Estimated by a model fitted to DFT

{"formula": "β-Ga2O3", "case": "diffusion of interstitial Pd, q = +2", "xc": "surrogate r²SCAN", "migration barrier [eV]": 0.84}
{"formula": "α-quartz SiO2", "case": "C-for-O substitution next to a vanadium interstitial", "xc": "surrogate HSE", "remark": "shallow levels aren't counted", "(+3/+4) charge transition level above the VBM [eV]": 0.34}
{"formula": "zinc-blende AlAs", "case": "diffusion of interstitial Br, q = -1", "xc": "ML-estimated r²SCAN", "migration barrier [eV]": 1.11}
{"formula": "hexagonal GaN", "case": "Lu–F complex (Lu_Ga–F_i)", "xc": "ML-HSE", "E_bind for EF at midgap (positive means attraction) [eV]": 0.72}
{"formula": "zinc-blende ZnS", "case": "diffusion of interstitial Cu, q = +2", "xc": "ML-r²SCAN", "migration barrier [eV]": 0.46}
{"formula": "HfSiO4", "sg": "I41/amd", "case": "S on O's site next to Y on Hf's site", "xc": "ML-HSE", "E_bind for S_O•••• + Y_Hf′ → (S_O–Y_Hf)••• (positive means attraction) [eV]": 1.74}
{"formula": "wurtzite AlN", "sg": "P63mc", "case": "La on Al's site next to Mn on Al's site", "xc": "surrogate HSE", "remark": "shallow levels aren't counted", "(0/+1) charge transition level above the VBM [eV]": 1.36}
{"formula": "alpha-Al2O3", "case": "Ca–Hf complex (Ca_Al–Hf_Al)", "xc": "estimated HSE", "E_bind for Ca_Al′ + Hf_Al′ → (Ca_Al–Hf_Al)′′ (positive means attraction) [eV]": -0.01}
{"formula": "wurtzite BeO", "case": "Ge–N complex (Ge_Be–N_i)", "xc": "ML-predicted HSE", "E_bind for Ge_Be•• + N_i′ → (Ge_Be–N_i)• (positive means attraction) [eV]": 2.58}
{"formula": "C", "sg": "Fd-3m", "case": "Al on C's site next to Ga on C's site", "xc": "surrogate HSE", "E_bind for Al_C• + Ga_C× → (Al_C–Ga_C)• (positive means attraction) [eV]": 3.54}
{"formula": "rutile SnO2", "case": "diffusion of interstitial vanadium, q = +5", "xc": "estimated r²SCAN", "migration barrier [eV]": 0.69}
{"formula": "diamond-cubic Ge", "sg": "Fd-3m", "case": "In–Zn complex (In_Ge–Zn_Ge)", "xc": "ML-HSE", "E_bind for In_Ge′ + Zn_Ge′′ → (In_Ge–Zn_Ge)′′′ (positive means attraction) [eV]": -0.88}
{"formula": "MgO", "sg": "Fm-3m", "case": "Cl migration by the interstitial mechanism, rock-salt, charge -1", "xc": "ML-r²SCAN", "migration barrier [eV]": 1.46}
{"formula": "cubic Y2O3", "sg": "Ia-3", "case": "Fe on Y's site next to interstitial H", "xc": "estimated HSE", "E_bind for Fe_Y× + H_i• → (Fe_Y–H_i)• (positive means attraction) [eV]": 0.37}
{"formula": "rutile GeO2", "sg": "P42/mnm", "case": "Li–Ti complex (Li_Ge–Ti_Ge)", "xc": "ML-estimated HSE", "E_bind for Li_Ge′′′ + Ti_Ge× → (Li_Ge–Ti_Ge)′′′ (positive means attraction) [eV]": 0.23}
{"formula": "HfZrO4", "sg": "Pc", "case": "Si–O complex (Si_Zr–O_i), ordered alloy", "xc": "estimated HSE", "E_bind for Si_Zr× + O_i× → (Si_Zr–O_i)× (positive means attraction) [eV]": 0.89}
{"formula": "o-HfO2", "sg": "Pca21", "case": "Fe–N complex (Fe_Hf–N_O)", "xc": "ML-predicted HSE", "remark": "shallow levels aren't counted", "(0/+1) charge transition level above the VBM [eV]": 2.19}
{"formula": "3C-SiC", "case": "diffusion of interstitial Mn, q = +3", "xc": "ML-estimated r²SCAN", "migration barrier [eV]": 2.95}
{"formula": "diamond cubic Si", "sg": "Fd-3m", "case": "Ag on Si's site next to interstitial C", "xc": "ML-estimated HSE", "remark": "shallow levels aren't counted", "(0/+1) charge transition level above the VBM [eV]": 0.27}
{"formula": "zinc-blende GaAs", "sg": "F-43m", "case": "O on As's site next to interstitial Cu", "xc": "estimated HSE", "remark": "shallow levels aren't counted", "(0/+2) charge transition level above the VBM [eV]": 0.43}
{"formula": "zincite (ZnO)", "case": "Ge–Mn complex (Ge_Zn–Mn_i)", "xc": "surrogate HSE", "E_bind for Ge_Zn•• + Mn_i• → (Ge_Zn–Mn_i)••• (positive means attraction) [eV]": -0.88}
{"formula": "zinc-blende SiGe", "case": "Ga–H complex (Ga_Ge–H_i), ordered alloy", "xc": "ML-estimated HSE", "remark": "shallow levels aren't counted", "(-2/0) charge transition level above the VBM [eV]": 1.04}
{"formula": "2H-MoS2", "case": "C–H complex (C_i–H_i)", "xc": "ML-estimated HSE", "E_bind for EF at midgap (positive means attraction) [eV]": 1.93}
{"formula": "bixbyite In2O3", "case": "diffusion of interstitial W, q = +2", "xc": "ML-HSE", "migration barrier [eV]": 1.89}
{"formula": "cubic Sc2O3", "case": "Cl–Zr complex (Cl_O–Zr_Sc)", "xc": "ML-predicted HSE", "E_bind for Cl_O• + Zr_Sc′ → (Cl_O–Zr_Sc)× (positive means attraction) [eV]": 0.85}
{"formula": "beta-Si3N4", "sg": "P63/m", "case": "As–P complex (As_Si–P_Si)", "xc": "ML-HSE", "E_bind for EF at midgap (positive means attraction) [eV]": -0.05}
{"formula": "rhombohedral LaAlO3", "sg": "R-3c", "case": "Na–Sn complex (Na_Al–Sn_La)", "xc": "ML-estimated HSE", "remark": "shallow levels aren't counted", "(+2/+3) charge transition level above the VBM [eV]": 0.06}
{"formula": "fluorite CaF2", "case": "Al–C complex (Al_Ca–C_F)", "xc": "ML-estimated HSE", "E_bind for Al_Ca• + C_F••• → (Al_Ca–C_F)•••• (positive means attraction) [eV]": 0.76}
{"formula": "monoclinic ZrO2", "sg": "P21/c", "case": "Ba–Sr complex (Ba_Zr–Sr_Zr)", "xc": "estimated HSE", "E_bind for Ba_Zr× + Sr_Zr× → (Ba_Zr–Sr_Zr)× (positive means attraction) [eV]": 1.54}
{"formula": "zinc-blende InP", "case": "diffusion of interstitial Pt, q = 0", "xc": "surrogate r²SCAN", "migration barrier [eV]": 0.74}
{"formula": "InGaZnO4", "sg": "P2/m", "case": "Sr–K complex (Sr_Zn–K_i), ordered alloy", "xc": "ML-predicted HSE", "E_bind for Sr_Zn× + K_i• → (Sr_Zn–K_i)• (positive means attraction) [eV]": 0.12}
{"formula": "2H-WSe2", "sg": "P63/mmc", "case": "Si–Ta complex (Si_W–Ta_W)", "xc": "ML-HSE", "E_bind for Si_W× + Ta_W′ + h⁺ → (Si_W–Ta_W)× (positive means attraction) [eV]": 0.1}